Estimated by a model fitted to DFT

When Sn at a site normally held by Al and a single Zr atom replacing Al side by side in wurtzite AlN is calculated with estimated HSE06, the pair binding energy at total charge -1 is 1.15 eV.

We ran ML-estimated HSE06 on Sn replacing a Hf atom beside Li on the Hf site in monoclinic HfO2 (P21/c) and found that its neutral-state association energy is 0.25 eV.

When the nearest-neighbour pair of F substituting for O and Zn occupying one Al site in rhombohedral LaAlO3 is calculated with estimated HSE06, the defect-pair binding energy for F_O(+1) + Zn_Al(+1) → F_O–Zn_Al(+2) is 0.09 eV.

We ran ML-predicted HSE06 on Sr in place of one Sn atom beside substitutional Hf on the Sn sublattice in rutile SnO2 and found that its binding energy (positive if they attract) (Hf_Sn(0) + Sr_Sn(+2) → Hf_Sn–Sr_Sn(+2)) is 0.46 eV.